Within ML-r2SCAN, the (001) surface of InSbO4 (P21/c) is found to have a surface energy of 1.41 J/m2. FeIn$_7$O$_{16}$ (Pmm2) was studied in ML-G0W0 with spin-orbit coupling, where its predicted band gap equals 2.36 eV. a-ScTiSiO$_x$ (Sc:Ti:Si = 58:30:12) was studied in an ML model of a learned potential, where its density equals 3.83 g/cm³. Bi$_2$Ga$_6$InS$_{12}$ (P3m1) was studied in ML-r2SCAN+rVV10, where its predicted band gap equals 0.00 eV. Al$_3$Co$_2$Cr$_3$ (P$\bar{6}$2m) was studied in ML-r2SCAN, where its formation energy equals -0.10 eV/atom. amorphous SiO2/HfO2 with an oxide layer of 75% La and 25% W was studied in ML-r2SCAN (remark: a learned potential made the glass; this method failed a lab check; the HfO2 is largely crystalline), where its threshold shift equals -0.503 V. a CsNb$_2$PS$_{10}$(011) slab (Pc) (from the bulk band edges) was studied in ML-r2SCAN+rVV10, where its ionization energy equals 4.95 eV. NaIrSe2 (P63/mmc) was studied in ML-r2SCAN, where its mean electron effective mass equals 0.38 m_e.